ML estimates for materials that may not exist:

We ran ML-r2SCAN with HSE06's shift on amorphous Zr36Al36Y28 oxide (remark: a learned potential made the glass; this method failed a lab check) and found that its predicted Eg (Tauc) is 5.42 eV.